ML-DFT-r2SCAN gives Ag₁₀Si₃S₁₁ (P-1) (at 300 K) an isotopically pure lattice thermal conductivity of 0.284 W m-1 K-1. ML-DFT-r2SCAN gives C₁₁H₁₅N₃O₆ (P-1) an isotope-pure κ_ph at T = 300 K, averaged over directions (BTE, r2SCAN) of 1.50 W m-1 K-1. ML-r2SCAN+rVV10 predicts that Cd₂Ge₂SeSO₂ (P1) (at 300 K) has an isotopically pure lattice thermal conductivity of 1.86 W m-1 K-1. ML-r2SCAN+rVV10 predicts that Pd₃Rb₄Cs₂Se₆ (Pbcm) has an isotope-pure κ_ph at T = 300 K, averaged over directions (BTE, r2SCAN) of 0.67 W m-1 K-1. ML-DFT-r2SCAN predicts that Li3Sc3ZrSe8 (R-3m) (temperature: 300) has an isotope-pure κ_ph at T = 300 K, averaged over directions (BTE, r2SCAN) of 1.94 W m-1 K-1. ML-DFT-r2SCAN gives H₅PtC₇N₃ (P2₁/c) an isotope-pure κ_ph at T = 300 K, averaged over directions (BTE, r2SCAN) of 2.14 W m-1 K-1. ML-DFT-r2SCAN predicts that Mg6Te3Se2S (R-3) has an isotope-pure κ_ph at T = 300 K, averaged over directions (BTE, r2SCAN) of 2.07 W m-1 K-1. ML-DFT-r2SCAN gives Ho2Pd2O5 (P42/m) an isotope-pure κ_ph at T = 300 K, averaged over directions (BTE, r2SCAN) of 6.5 W m-1 K-1. ML-r2SCAN+rVV10 predicts that Zn5Te4Se (Imm2) (at 300 K) has an isotopically pure lattice thermal conductivity of 11.5 W m-1 K-1. ML-DFT-r2SCAN predicts that Hf₂Be₃O₇ (P-42₁m) (at 300 K) has an isotopically pure lattice thermal conductivity of 7.7 W m-1 K-1. ML-DFT-r2SCAN gives Na₂K₄Ge₆O₁₅ (Pmmm) (temperature: 300) an isotope-pure κ_ph at T = 300 K, averaged over directions (BTE, r2SCAN) of 1.03 W m-1 K-1. ML-DFT-r2SCAN gives GeCl (Cmc2₁) (temperature: 300) an isotope-pure κ_ph at T = 300 K, averaged over directions (BTE, r2SCAN) of 0.82 W m-1 K-1. ML-DFT-r2SCAN predicts that Ba3Mo2O9 (R-3c) has an isotope-pure κ_ph at T = 300 K, averaged over directions (BTE, r2SCAN) of 1.22 W m-1 K-1. ML-r2SCAN+rVV10 predicts that AlVCa₃Se₇ (P6₃) (at 300 K) has an isotopically pure lattice thermal conductivity of 0.77 W m-1 K-1. ML-DFT-r2SCAN gives rhombohedral scandium fluoride (R-3c) (at 300 K) an isotopically pure lattice thermal conductivity of 4.1 W m-1 K-1. ML-DFT-r2SCAN predicts that YFeSc₂O₆ (R-3) (temperature: 300) has an isotope-pure κ_ph at T = 300 K, averaged over directions (BTE, r2SCAN) of 7.5 W m-1 K-1. ML-r2SCAN+rVV10 gives IrGa₃InTlSe₇ (I422) (at 300 K) an isotopically pure lattice thermal conductivity of 0.90 W m-1 K-1. ML-DFT-r2SCAN gives Ga₂BeO₄ (R-3) (temperature: 300) an isotope-pure κ_ph at T = 300 K, averaged over directions (BTE, r2SCAN) of 14.6 W m-1 K-1. ML-r2SCAN+rVV10 gives KRbSe₅ (Imma) (at 300 K) an isotopically pure lattice thermal conductivity of 0.48 W m-1 K-1. ML-r2SCAN+rVV10 predicts that ZrW₇S₁₆ (P-6m2) (at 300 K) has an isotopically pure lattice thermal conductivity of 85 W m-1 K-1. ML-DFT-r2SCAN gives Ba₂Si₅N₈ (Pmn2₁) (temperature: 300) an isotope-pure κ_ph at T = 300 K, averaged over directions (BTE, r2SCAN) of 11.1 W m-1 K-1. ML-DFT-r2SCAN predicts that TlAlH₃F₃ (Cmmm) (at 300 K) has an isotopically pure lattice thermal conductivity of 1.83 W m-1 K-1. ML-DFT-r2SCAN predicts that Al2GeS (I-42d) has an isotope-pure κ_ph at T = 300 K, averaged over directions (BTE, r2SCAN) of 18.9 W m-1 K-1. ML-DFT-r2SCAN gives SnCsSb (Pnma) (at 300 K) an isotopically pure lattice thermal conductivity of 0.280 W m-1 K-1.